Estimates from a network trained on simulations for materials that may not exist (not first-principles results)

ML-DFT-r2SCAN run on DyPdCd2 [Cmcm] finished: longitudinal sound velocity = 3.6 km/s
ML-r2SCAN+rVV10 run on BaCa2Sc6Te10 [P2/m, no. 10] finished: longitudinal sound velocity = 4.1 km/s
ML-r2SCAN+U run on Sn2VTaO6 [P21/m, no. 11] finished: longitudinal sound velocity = 4.5 km/s
ML-r2SCAN+rVV10 run on LaH2Br [R-3m, no. 166] finished: longitudinal sound velocity = 3.5 km/s
ML-DFT-r2SCAN run on Cr4C2SeS [I-4] finished: longitudinal sound velocity = 6.3 km/s
ML-DFT-r2SCAN run on KBiO2 [R-3m] finished: longitudinal sound velocity = 4.2 km/s
ML-DFT-r2SCAN run on Ga27As26N [F-43m, no. 216] finished: longitudinal sound velocity = 5.1 km/s
ML-DFT-r2SCAN run on RaZrF6 [P21/c, no. 14] finished: longitudinal sound velocity = 3.6 km/s